Rough figures, taken from calculations and perturbed at random.

For the metastable donor level (+/0) above Ev of a defect pair of a Mg-on-Al substitution and a C-on-N substitution in 2H-AlN, approximate DFT (r2SCAN) yields -0.1 eV.
Method: approximate DFT (r2SCAN); property: metastable transition level (4+/3+) above Ev; structure: a defect pair of a Zr-on-In substitution and a C-on-O substitution in bixbyite In2O3; value: 1.25 eV.
Approximate DFT (r2SCAN) predicts the metastable double acceptor level (-/2-) above Ev for a defect pair of a La-on-Hf substitution and a Ca-on-Hf substitution in baddeleyite-type HfO2 (remark: the host may rearrange around Ca_Hf–La_Hf(-1)) to be about 1.37 eV.
Approximate DFT (r2SCAN) predicts the metastable triple acceptor level (2-/3-) above Ev for a defect pair of a Ge-on-Si substitution and a C-on-Si substitution in beta-Si3N4 (P6_3/m, hexagonal) to be 4.05 eV.
The metastable triple acceptor level (2-/3-) above Ev for a defect pair of a Hf-on-Al substitution and a C-on-O substitution in α-Al2O3 (R-3c, rhombohedral) (remark: C_O–Hf_Al(-3) has rearranged away from the named sites; the host may rearrange around C_O–Hf_Al(-3)), according to approximate DFT (r2SCAN), is 6.8 eV.
Density functional theory with approximate hybrid DFT (HSE06) puts the metastable double acceptor level (-/2-) above Ev for a defect pair of an Y-on-Al substitution and a Ge-on-Al substitution in α-Al2O3 at 7.04 eV.
